Calculated results with some random noise added

approximate hybrid DFT (HSE06) gives Si(Hf)-Nᵢ in monoclinic hafnium oxide (remark: N_i can rearrange into a lower defect) a complex binding energy (Si(Hf)× + Nᵢ• → (Si(Hf)–Nᵢ)•, energy released on pairing) of 1.92 eV.